triclinic Y2NiOsSe8 [P-1, no. 2]
functional: ML-r2SCAN+U
average electron effective mass: 1.15 m0

triclinic La6V4Mo4W3O43 [P-1, no. 2]
functional: ML-r2SCAN+rVV10
average electron effective mass: 20.4 m0

trigonal CsLaFeZr6Cl18 [P-31c, no. 163]
functional: ML-r2SCAN+rVV10
average electron effective mass: 18.0 m0

orthorhombic SrGa2O4 [Pnma, no. 62]
functional: ML-r2SCAN
average electron effective mass: 0.31 m0

Li4HfPuO6 [C2]
functional: ML-r2SCAN
average electron effective mass: 20.8 m0

Zn4Ac6O12S [I-43m]
functional: ML-r2SCAN
average electron effective mass: 0.39 m0

cubic InTaF6 [Fm-3m, no. 225]
functional: ML-r2SCAN
average electron effective mass: 9.6 m0

triclinic Ca5Mg2CuSnTeS10 [P-1, no. 2]
functional: ML-r2SCAN
average electron effective mass: 2.09 m0